At the ML-r2SCAN level, monoclinic FrRb5Zn2O5 (Cm, No. 8) shows a shear modulus of 10.7 GPa.
According to ML-r2SCAN+rVV10 with HSE06 band edges, monolayer ZrS2 supported on NbSe2 (remark: this method failed a lab check) has an n-type Schottky barrier height of 0.69 eV.
According to ML-r2SCAN+rVV10, orthorhombic CsN3In5Pd (Pmmn, No. 59) has a predicted band gap of 0.00 eV.
According to ML-r2SCAN, tetragonal Mg3GeSb2 (I4/mmm, No. 139) has a shear modulus of 22.2 GPa.
At the ML-r2SCAN+rVV10 level, Ca3La2Y2Sb4P14 (P-1) (remark: without LO-TO splitting) shows a highest-frequency Γ mode without LO–TO splitting of 441 1/cm.
At the ML-r2SCAN level, the a-ZrO2–Os3Ni interface (remark: a learned potential made the glass) shows a W_sep (unrelaxed) of 2.20 J/m².
According to ML-r2SCAN, monoclinic Sm2AlGe6 (C2/m, No. 12) has a shear modulus of 48.5 GPa.
According to ML-r2SCAN+rVV10, monoclinic N10H12Br2O4 (P21/c, No. 14) has a hole effective mass of 6.9 m_e.
According to ML-r2SCAN, the neutral phosphorus vacancy in monoclinic KRb2Mg12P9 (Pm, No. 6) (phosphorus-rich environment) has a formation energy of 3.51 eV.
According to ML-r2SCAN, amorphous Si17Ge10Se56Te17 (remark: a learned potential made the glass) has a static dielectric constant of 8.4.
According to ML-r2SCAN with HSE06's shift, amorphous Ge90Ca10 oxynitride with 76% N (remark: a learned potential made the glass; this method failed a lab check) has a predicted Tauc gap of 3.20 eV.
According to ML-r2SCAN, Ni and Ru on each other's sites in Ca2Ru3Ni5 (Ibam) (charge: 0) has an E_f (close antisite pair) of -0.16 eV.
According to ML-r2SCAN, the (10-14) facet of rhombohedral CsYO2 (R-3m, No. 166) has an ionization potential (IP) of 3.36 eV.
According to ML-r2SCAN, tetragonal ordered Al1.2Ga0.8Zn3Cu2Sn (P4/nmm, No. 129) has a K0 of 93 GPa.
At the ML-r2SCAN+U level, trigonal Zn4Sb2O9 (P-3c1, No. 165) (remark: without LO-TO splitting) shows a highest-frequency Γ mode without LO–TO splitting of 711 1/cm.
At the ML-r2SCAN level, the (41-50) facet of rhombohedral MnBe2Al3Fe2 (R-3m, No. 166) shows an electron work function of 4.43 eV.
According to ML-r2SCAN+U, orthorhombic NiCr2GeO6 (Pnma, No. 62) (at T = 300 K) has a phonon thermal conductivity of the isotopically pure crystal of 17.4 W m-1 K-1.
According to ML-r2SCAN+rVV10, monolayer α-In2Se3 (octahedral In down) supported on Au (100) has a Wad (unrelaxed) of 0.85 J/m².
According to ML-r2SCAN+U, orthorhombic Al2Cd3Ge3F24 (P212121, No. 19) (at T = 300 K) has a phonon thermal conductivity of the isotopically pure crystal of 1.14 W m-1 K-1.
According to ML-r2SCAN, monoclinic Rh5Ir2Pt5 (C2/m, No. 12) has a predicted band gap of 0.00 eV.
According to ML-r2SCAN, hexagonal La3AlMnS7 (P63, No. 173) has an electron band mass of 5.3 m_e.
According to ML-r2SCAN with HSE06's shift, amorphous La48Hf30Al22 oxide (remark: a learned potential made the glass; this method failed a lab check) has a predicted Tauc gap of 5.52 eV.
At the ML-r2SCAN level, the (100) facet of monoclinic AlGa6Ag3 (P2/c, No. 13) shows an electron work function of 4.29 eV.
According to ML-r2SCAN+rVV10 with HSE06 band edges, monolayer SnO supported on Au (110) (remark: this method failed a lab check) has an n-type Schottky barrier height of 1.60 eV.